Al1 As12 Co2 Sc7 [P2/m], neutral scandium-site vacancy (V_Sc), at the Sc-rich extreme by ML-r²SCAN -> formation energy E_f 4.41 eV
ordered LaGe0.25Si0.75 [Pmm2], neutral silicon-site vacancy (V_Si), at the Si-rich extreme by ML-r²SCAN -> formation energy E_f 2.05 eV
Bi4 Pd3 Rh3 Sn2 [P-3m1], neutral palladium-site vacancy (V_Pd), at the Pd-rich extreme by ML-r2SCAN+rVV10 -> formation energy E_f 0.49 eV
Ca7 Cd6 Cu7 Hf14 Sb14 [P4mm], neutral hafnium-site vacancy (V_Hf), at the Hf-rich extreme by ML-r²SCAN -> formation energy E_f 1.13 eV
Sr3HfO5 [Pmc21], neutral O vacancy, O-rich by ML-r²SCAN -> formation energy E_f 6.50 eV
O7 Pt2 Sc2 [Fd-3m], neutral oxygen-site vacancy (V_O), at the O-rich extreme by ML-r²SCAN -> formation energy E_f 2.84 eV
B2 Sc2 Ti1 Zn5 [P4/mbm], neutral zinc-site vacancy (V_Zn), at the Zn-rich extreme by ML-r²SCAN -> formation energy E_f 1.35 eV
Al4 Ir1 Pd2 Sr1 [R-3m], neutral strontium-site vacancy (V_Sr), at the Sr-rich extreme by ML-r²SCAN -> formation energy E_f 2.67 eV